Predictions of a model fitted to DFT for known or invented materials (not simulated directly).

| compound | symmetry | method | incompressibility [GPa] |
|---|---|---|---|
| Ba4PrEu3Ag4O12 | P2 | ML-DFT-r2SCAN | 88 |
| In4Cu2SnSi | P-6m2 | ML-DFT-r2SCAN | 66 |